formula & space group & functional & bulk modulus B [GPa] \\
\hline
InTaN$_2$ & P-6m2, #187 & ML-r2SCAN meta-GGA & 179 \\
TiGe$_8$N$_{12}$ & P2$_1$/m, #11 & ML-r2SCAN meta-GGA & 173 \\
Sr$_{15}$Ca$_4$Mg & C2, #5 & ML-r2SCAN meta-GGA & 12.7 \\
Sc2PdAl & P4/mmm & ML-r2SCAN meta-GGA & 97 \\